Neural-network predictions for known or invented materials (not simulated directly).

Within ML-r2SCAN shifted to the HSE06 gap, Tl2SiF6 (P-3m1) is found to have a Abbe number of 45.0.
HfNF (R-3m) was studied in ML-r2SCAN shifted to the HSE06 gap, where its Abbe number equals 25.6.
Within ML-r2SCAN shifted to the HSE06 gap, calcium magnesium disilicate (C2/c) is found to have a Abbe number of 72.
CaAlBr5 (P2_12_12_1) was studied in ML-r2SCAN shifted to the HSE06 gap, where its Abbe number equals 34.1.
bismuth orthoniobate (I4_1md) was studied in ML-r2SCAN shifted to the HSE06 gap, where its Abbe number equals 16.4.
In2SiF6 (P6_3mc) was studied in ML-r2SCAN shifted to the HSE06 gap, where its Abbe number equals 20.8.
Nd3Br2ClF6 (I4/mmm) was studied in ML-r2SCAN shifted to the HSE06 gap, where its Abbe number equals 44.5.
Within ML-r2SCAN+U shifted to the HSE06 gap, Ag2Fe2MnO6 (C2/m) is found to have a Abbe number of 8.5.
Within ML-r2SCAN+rVV10 shifted to the HSE06 gap, Cs2TlHBr2 (I4/mmm) is found to have a Abbe number of 17.7.
Rb2Zn2Be3F12 (P2_13) was studied in ML-r2SCAN shifted to the HSE06 gap, where its Abbe number equals 119.
Within ML-r2SCAN+rVV10 shifted to the HSE06 gap, PbSnI4 (C2/m) is found to have a Abbe number of 7.8.
Be10H10N2S6Au (C2/c) was studied in ML-r2SCAN+rVV10 shifted to the HSE06 gap, where its Abbe number equals 16.4.
Within ML-r2SCAN shifted to the HSE06 gap, Lu2Cr3O12 (C2) is found to have a Abbe number of 14.2.
Within ML-r2SCAN+U shifted to the HSE06 gap, RbMnZrF7 (Cmcm) is found to have a Abbe number of 73.
Within ML-r2SCAN shifted to the HSE06 gap, dipotassium hexafluorostannate (P-3m1) is found to have a Abbe number of 95.
C10H24I2O2 (P2_1) was studied in ML-r2SCAN+rVV10 shifted to the HSE06 gap, where its Abbe number equals 44.0.
C13H11Cl2Rh2As (P2_1/m) was studied in ML-r2SCAN+rVV10 shifted to the HSE06 gap, where its Abbe number equals 10.5.
NaTl2InBr6 (P2_1/c) was studied in ML-r2SCAN+rVV10 shifted to the HSE06 gap, where its Abbe number equals 17.2.
Li5Eu4Si4O16F (Amm2) was studied in ML-r2SCAN shifted to the HSE06 gap, where its Abbe number equals 21.5.
As2O3Cl4 (Pcca) was studied in ML-r2SCAN+rVV10 shifted to the HSE06 gap, where its Abbe number equals 35.2.
Na2RuO4 (P21/c) was studied in ML-r2SCAN shifted to the HSE06 gap, where its Abbe number equals 7.6.
Within ML-r2SCAN shifted to the HSE06 gap, Mg3HgS4 (Pmn2_1) is found to have a Abbe number of 15.4.
Within ML-r2SCAN shifted to the HSE06 gap, Na2ZnGaF7 (C2/c) is found to have a Abbe number of 100.
Within ML-r2SCAN+rVV10 shifted to the HSE06 gap, C4H4CaN4O6 (P2_1/c) is found to have a Abbe number of 25.0.